Estimates for ideal, clean interfaces

ML-r²SCAN+rVV10 gives the Al$_3$Sc(111)/Pb-terminated tetragonal perovskite-type PbTiO$_3$(100) interface (remark: this method failed a lab check: a work of adhesion's change between two substrates) a work of separation (WoS) of 0.89 J m-2.
ML-r²SCAN+rVV10 predicts that the Ca(001)/TaN-terminated TaN(10$\bar{1}$1) (tungsten carbide type) interface (remark: this method has passed no lab check, and failed one on pairs that react) has a work of separation (WoS) of 2.64 J m-2.
ML-r²SCAN+rVV10 predicts that the AgMg(110)/V-terminated cubic perovskite-type SrVO$_3$(001) interface (remark: this method has passed no lab check, and failed one on pairs that react) has a work of separation (WoS) of 1.34 J m-2.
ML-r²SCAN+rVV10 predicts that P6$_3$/mmc AuSn(10$\bar{1}$1)/P6$_3$/m PrBr$_3$(11$\bar{2}$0) (remark: this method failed a lab check: work of separation) has a work of interfacial separation of 0.35 J m-2.
ML-r²SCAN+rVV10 predicts that R$\bar{3}$m RbTbSe$_2$(10$\bar{1}$4)/R$\bar{3}$m RbHoSe$_2$(10$\bar{1}$4) has a work of interfacial separation of 0.86 J m-2.
ML-r²SCAN+rVV10 predicts that I41/amd Zr9S2(001) on Pnnm OsSb2(101) (remark: this method failed a lab check: work of separation) has a work of interfacial separation of 3.46 J m-2.
ML-r²SCAN+rVV10 predicts that Fm-3m Al(111) on Cmcm ZrSi2(021) has a work of interfacial separation of 1.99 J m-2.
ML-r²SCAN+rVV10 gives I4$_1$/amd WB(112)/Fm$\bar{3}$m CsH(100) (remark: this method failed a lab check: work of separation) a work of interfacial separation of 1.43 J m-2.
ML-r²SCAN+rVV10 gives I4/mcm Cr$_5$B$_3$(001)/I4/mmm Sr$_2$ZnN$_2$(001) (remark: this method failed a lab check: work of separation) a work of interfacial separation of 3.27 J m-2.
ML-r²SCAN+rVV10 gives Fm$\bar{3}$m RbCl(100)/R$\bar{3}$m YOF(01$\bar{1}$2) a work of interfacial separation of 0.33 J m-2.
ML-r²SCAN+rVV10 predicts that R$\bar{3}$c Al$_2$O$_3$(01$\bar{1}$2)/I4/mmm Ba$_4$As$_2$O(101) has a work of interfacial separation of 0.79 J m-2.
ML-r²SCAN+rVV10 gives Immm RbO(001)/I4/mmm La$_2$O$_2$Te(103) a work of interfacial separation of 0.27 J m-2.
ML-r²SCAN+rVV10 predicts that Fm$\bar{3}$m MgO(100)/R3c BaB$_2$O$_4$(11$\bar{2}$0) has a work of interfacial separation of 0.8 J m-2.
ML-r²SCAN+rVV10 predicts that Pnma PtGe(101) on I-42d CdSiAs2(110) (remark: this method failed a lab check: work of separation) has a work of interfacial separation of 1.54 J m-2.
ML-r²SCAN+rVV10 gives Pnma Ni$_2$Si(001)/Cmc2$_1$ K$_2$S$_3$(100) (remark: this method failed a lab check: work of separation) a work of interfacial separation of 1.79 J m-2.
ML-r²SCAN+rVV10 gives F$\bar{4}$3m NiMnSb(110)/Pm$\bar{3}$m LiTl(110) a work of interfacial separation of 1.57 J m-2.
ML-r²SCAN+rVV10 gives Pm$\bar{3}$n W(100)/P$\bar{3}$m1 Cs$_2$PtC$_2$(11$\bar{2}$0) (remark: this method failed a lab check: work of separation) a work of interfacial separation of 1.74 J m-2.
ML-r²SCAN+rVV10 predicts that Pm$\bar{3}$m HoTl(100)/F$\bar{4}$3m AlP(100) (remark: this method failed a lab check: work of separation) has a work of interfacial separation of 2.73 J m-2.
ML-r²SCAN+rVV10 predicts that Fddd Sc2Se3(001) on Pnma Sb2S3(100) has a work of interfacial separation of 0.4 J m-2.
ML-r²SCAN+rVV10 predicts that R$\bar{3}$m Ca$_2$Pt$_3$O$_8$(0001)/P6$_3$/mmc MoTe$_2$(0001) has a work of interfacial separation of 0.45 J m-2.
ML-r²SCAN+rVV10 predicts that P6/mmm LaCu2(10-10) on Pm-3m YAg(111) has a work of interfacial separation of 2.86 J m-2.
ML-r²SCAN+rVV10 predicts that P6$_3$/mmc MoTe$_2$(0001)/Pnma Sr$_2$Ge(100) has a work of interfacial separation of 0.64 J m-2.
ML-r²SCAN+rVV10 gives P4/mbm V3B2(100) on Pmmm KAuO2(010) (remark: this method failed a lab check: work of separation) a work of interfacial separation of 2.35 J m-2.
ML-r²SCAN+rVV10 predicts that Cmcm Ta$_3$N$_5$(001)/Immm Sr$_2$PdO$_3$(001) has a work of interfacial separation of 1.67 J m-2.
ML-r²SCAN+rVV10 gives C2/m CuNbO$_3$(110)/F$\bar{4}$3m InSb(110) a work of interfacial separation of 0.65 J m-2.
ML-r²SCAN+rVV10 predicts that the Co(0001)/Al-terminated 211 MAX-type Nb$_2$AlC(0001) interface (remark: this method has passed no lab check, and failed one on pairs that react) has a work of separation (WoS) of 3.96 J m-2.
ML-r²SCAN+rVV10 predicts that I4/mmm Hf3Te2(001) on R-3m B6O(10-11) (remark: this method failed a lab check: work of separation) has a work of interfacial separation of 0.74 J m-2.
ML-r²SCAN+rVV10 predicts that P6$_3$/mmc Re(10$\bar{1}$0)/I4/mcm Mo$_2$B(211) has a work of interfacial separation of 5.37 J m-2.
ML-r²SCAN+rVV10 predicts that P6/mmm TiB$_2$(10$\bar{1}$2)/P6$_3$/mmc Li$_3$P(10$\bar{1}$0) (remark: this method failed a lab check: work of separation) has a work of interfacial separation of 1.76 J m-2.
ML-r²SCAN+rVV10 predicts that P4/mmm PdHg(110) on P6/mmm YCo5(10-10) has a work of interfacial separation of 2.79 J m-2.
ML-r²SCAN+rVV10 gives P6/mmm NbB$_2$(0001)/Fm$\bar{3}$m PtIn$_2$(111) a work of interfacial separation of 2.97 J m-2.
ML-r²SCAN+rVV10 predicts that R-3m TlSbTe2(0001) on C2/m Ga4GeO8(20-1) has a work of interfacial separation of 0.39 J m-2.